Learned estimates of DFT results for possibly hypothetical materials:

Formula; Space group; Case; Functional; Result
PdS2; P-3m1; Vac_S migration, path: the easiest; ML-r²SCAN+rVV10 on a learned potential's paths; activation energy for migration 1.3 eV
BiV2SbO8; P21/m; -; ML-r2SCAN; incompressibility 43 GPa